Rough figures, taken from calculations and perturbed at random

Within approximate r2SCAN, the interstitial Li atom [+1] in BeO (P63mc) (wurtzite) is found to have an activation energy for migration (within the (0 0 1) plane) of 1.42 eV.